tetragonal In4GePb5 (P4/mmm, #123); ML-GGA-PBEsol; bulk modulus B_0 46.6 GPa